Within ML-r²SCAN, LaY₂Au₂ intermetallic (P4/mbm, #127) is found to have an ε2^inter(1.25 eV) of 33.

Within ML-r²SCAN, Sc₃RhPtAl₂Sn₂ (Amm2, #38) is found to have an ε2^inter(1.25 eV) of 23.

Y4Ni3Zn (R-3m) was studied in ML-r²SCAN, where its ε2^inter(1.25 eV) equals 12.

Within ML-r²SCAN, Sr₇Ga₅Ge₃Pt (I4mm, #107) is found to have an ε2^inter(1.25 eV) of 19.

Within ML-r²SCAN, strontium iridium zinc arsenide (Sr₂Ir₄Zn₃As) (P4̄m2, #115) is found to have an ε2^inter(1.25 eV) of 28.

Within ML-r²SCAN, TaZn₃ intermetallic (R3, #146) is found to have an ε2^inter(1.25 eV) of 25.

Sr₂CuSb₃Ge₄ (P4̄m2, #115) was studied in ML-r²SCAN, where its ε2^inter(1.25 eV) equals 17.

PdPtSc intermetallic (P3m1, #156) was studied in ML-r²SCAN, where its ε2^inter(1.25 eV) equals 22.

La3Cu9Zn2 (Immm) was studied in ML-r²SCAN, where its ε2^inter(1.25 eV) equals 34.

SnBMo7 (Cmmm) was studied in ML-r²SCAN, where its ε2^inter(1.25 eV) equals 43.

Within ML-r²SCAN, Ti₇Cr₇In₁₆BC₇ (I4/mmm, #139) is found to have an ε2^inter(1.25 eV) of 32.

Within ML-r²SCAN, CaMg₆Hf intermetallic (P6̄m2, #187) is found to have an ε2^inter(1.25 eV) of 32.

La₂Ni₄InTi₃ intermetallic (P4̄m2, #115) was studied in ML-r²SCAN, where its ε2^inter(1.25 eV) equals 29.

CaSc₂GaZn₄ intermetallic (R3̄m, #166) was studied in ML-r²SCAN, where its ε2^inter(1.25 eV) equals 23.

thallium silver nitride (Tl₃AgN₃) (P4/mmm, #123) was studied in ML-r²SCAN, where its ε2^inter(1.25 eV) equals 7.

Sr3PbO (Pm-3m) was studied in ML-r2SCAN+rVV10, where its ε2^inter(1.25 eV) equals 7.

barium palladium indium arsenide (BaPd₂InAs) (P4/nmm, #129) was studied in ML-r²SCAN, where its ε2^inter(1.25 eV) equals 18.

ZnGe₃Pt₄Cl (P2/c, #13) was studied in ML-r²SCAN, where its ε2^inter(1.25 eV) equals 21.

ZrAu₂Cd intermetallic (Fm3̄m, #225) was studied in ML-r²SCAN, where its ε2^inter(1.25 eV) equals 20.

TaPd2Au6 (C2/m) was studied in ML-r²SCAN, where its ε2^inter(1.25 eV) equals 32.

niobium rhodium antimonide (NbRh₄Sb) (I4/mmm, #139) was studied in ML-r²SCAN, where its ε2^inter(1.25 eV) equals 38.

Hf2GaCoCu2GeRu (I-4m2) was studied in ML-r²SCAN, where its ε2^inter(1.25 eV) equals 31.

Within ML-r²SCAN, SrPd₂AuNi intermetallic (P4/nmm, #129) is found to have an ε2^inter(1.25 eV) of 28.

chromium arsenide (CrAs₂) (C2/m, #12) was studied in ML-r²SCAN, where its ε2^inter(1.25 eV) equals 19.

ordered Ta₁.₅Nb₀.₅Ni (Fd3̄m, #227) was studied in ML-r²SCAN, where its ε2^inter(1.25 eV) equals 45.

Within ML-r²SCAN, YAuBa₅ intermetallic (P4/mmm, #123) is found to have an ε2^inter(1.25 eV) of 21.

Within ML-r²SCAN, TaPtIn₄ intermetallic (Fm3̄m, #225) is found to have an ε2^inter(1.25 eV) of 19.

Y₆Sc₃Nb₃P₅Se₃ (R3m, #160) was studied in ML-r²SCAN, where its ε2^inter(1.25 eV) equals 17.

Within ML-r²SCAN, MgTi₂Pd₉ intermetallic (P4/mmm, #123) is found to have an ε2^inter(1.25 eV) of 33.

Within ML-r²SCAN, Ta₂CrMn₈Al intermetallic (Cm, #8) is found to have an ε2^inter(1.25 eV) of 43.

Within ML-r²SCAN, cadmium indium oxide (Cd₂In₂O₅) (P4/mmm, #123) is found to have an ε2^inter(1.25 eV) of 0.8.

Within ML-r²SCAN, AgPdGa2 (Cmcm) is found to have an ε2^inter(1.25 eV) of 30.